Surrogate-model predictions

Task: estimate the ML-r2SCAN+rVV10 result for Pt₅Se₄(001) [P2₁/c]/ZnSnAs₂(110) [I-42d] (remark: this method failed a lab check: work of separation).
Answer: work of separation 0.9 J/m²

Task: estimate the ML-r2SCAN+rVV10 result for TaSi₂(0001) [P6₄22]/Pb₂ZrTiO₆(110) [I4mm] [perovskite (100)] (remark: this method failed a lab check: work of separation).
Answer: work of separation 1.8 J/m²

Task: estimate the ML-r2SCAN+rVV10 result for Ru(10-10) [P6₃/mmc]/NdAlO₃(10-14) [R-3c] (remark: this method failed a lab check: work of separation).
Answer: work of separation 1.8 J/m²

Task: estimate the ML-r2SCAN+rVV10 result for P-4m2 AlInAs2(100) [zincblende (110)] on Fm-3m PbS(100).
Answer: work of separation 0.5 J/m²